Surrogate-model predictions

α-quartz SiO2, potassium on the silicon site paired with a potassium atom at an interstitial site / estimated HSE06 / fixed-charge binding energy for K_Si(-3) + K_i(+1) → K_Si–K_i(-2): 3.07 eV
β-Ga2O3, Sb on Ga's site next to interstitial Ga / ML-estimated HSE06 (remark: shallow levels aren't counted) / thermodynamic +3/+1 level above the valence band: 3.53 eV